| compound | symmetry | functional | remark | result |
|---|---|---|---|---|
| hexagonal Cr3Sn2Bi | P-62m, no. 189 | ML-r²SCAN | - | phonon-limited resistivity at 300 K 45 μΩ cm |
| a-Ca11In9As19Se61 | - | ML-r2SCAN with HSE06's shift | a learned potential made the glass; this method failed a lab check | estimated Tauc gap 1.8 eV |
| a-Ge48Te7Se45 | - | ML-r2SCAN+rVV10 | a learned potential made the glass | density 4.8 g/cm³ |
| β-AlxIn1−xGaO3 (x = 0.75)/β-(AlxGa1−x)2O3 (x = 0.375) heterojunction on a (010) β-Al1.5Ga0.5O3 substrate | - | an ML model of a dielectric-dependent hybrid + spin-orbit coupling | this method failed a lab check | hole barrier from the first layer into the second 0.1 eV |
| ErAs/AlGaAs2(110) metal-semiconductor junction | - | ML-r²SCAN | - | interface energy 0.8 J/m² |
| hexagonal Li35Se(10-11) surface | P-6m2, no. 187 | ML-r²SCAN | - | surface energy 0.5 J/m2 |
| orthorhombic YSc3Te6 | Fdd2, no. 43 | ML-r2SCAN+rVV10 | - | hole mass 0.4 m_e |
| monoclinic nickel diphosphate (Ni2P2O7) | Cc, no. 9 | ML-r2SCAN+U+rVV10 | - | formation energy -2.1 eV/atom |